Machine-learning estimates, not calculations

{"compound": "Pm-3m SrZrO3(100) on F-43m ScAuSn(100)", "method": "surrogate r2SCAN+rVV10", "work of interfacial separation [J m-2]": 1.31}
{"compound": "film of Pm-3m MgPd(111) on F-43m CdTe(111)B", "method": "surrogate r2SCAN+rVV10", "remark": "this method failed a lab check: work of separation", "work of interfacial separation [J m-2]": 1.67}
{"compound": "film of P4₂/mnm IrO₂(100) on P6₃mc AlN(11-20)", "method": "surrogate r2SCAN+rVV10", "remark": "this method failed a lab check: work of separation", "work of interfacial separation [J m-2]": 2.55}
{"compound": "film of R-3m PtTe(0001) on P-62m TaN(10-11)", "method": "surrogate r2SCAN+rVV10", "work of interfacial separation [J m-2]": 1.12}
{"compound": "film of Pm-3m ThTe(110) on Pm-3m CuAu₃(100)", "method": "surrogate r2SCAN+rVV10", "work of interfacial separation [J m-2]": 2.36}
{"compound": "film of P6₃/mcm Y₅Ge₃(10-10) on F-43m GaSb(110)", "method": "surrogate r2SCAN+rVV10", "remark": "this method failed a lab check: work of separation", "work of interfacial separation [J m-2]": 1.94}
{"compound": "film of Pmc2₁ AlInN₂(110) [wurtzite (10-10)] on I4/mmm Sr₄P₂O(110)", "method": "surrogate r2SCAN+rVV10", "work of interfacial separation [J m-2]": 1.18}
{"compound": "film of P6₃/mmc AuSn(10-10) on I4₁/amd ThCl₄(101)", "method": "surrogate r2SCAN+rVV10", "remark": "this method failed a lab check: work of separation", "work of interfacial separation [J m-2]": 0.29}
{"compound": "film of R32 Ni₃S₂(01-12) on Fd-3m Ge(110)", "method": "surrogate r2SCAN+rVV10", "remark": "this method failed a lab check: work of separation", "work of interfacial separation [J m-2]": 2.42}
{"compound": "film of Fm-3m LaMg₃(110) on P6₃/mmc Nb₄AlC₃(0001)", "method": "surrogate r2SCAN+rVV10", "work of interfacial separation [J m-2]": 2.8}
{"compound": "film of R-3m Pt₂Te₃(0001) on Fd-3m YNi₂(110)", "method": "surrogate r2SCAN+rVV10", "work of interfacial separation [J m-2]": 2}
{"compound": "film of Pm-3m Ti₃AlN(100) on Pmmn TaNi₃(001)", "method": "surrogate r2SCAN+rVV10", "work of interfacial separation [J m-2]": 3.99}
{"compound": "film of Immm Rb₂PtS₂(013) on F-43m AlP(110)", "method": "surrogate r2SCAN+rVV10", "work of interfacial separation [J m-2]": 0.67}
{"compound": "film of Cmcm SrSn(111) on C2/m Ni₃Sn₄(100)", "method": "surrogate r2SCAN+rVV10", "work of interfacial separation [J m-2]": 1.95}
{"compound": "film of P6/mmm LaZn₅(11-21) on P2/c MgWO₄(010)", "method": "surrogate r2SCAN+rVV10", "remark": "this method failed a lab check: work of separation", "work of interfacial separation [J m-2]": 0.88}
{"compound": "film of Fm-3m Co(111) on Fddd TiGe₂(001)", "method": "surrogate r2SCAN+rVV10", "work of interfacial separation [J m-2]": 3.83}